Approximate values from a learned model for materials that may not exist (not first-principles results).

InRbFCl (R3m) was studied in ML-r2SCAN+rVV10, where its hole effective mass equals 2.39 mₑ. Within ML-r2SCAN+rVV10, Cd2 Cs4 K3 Rb1 Sb4 (P3<sub>1</sub>, #144) is found to have a hole effective mass of 2.77 mₑ.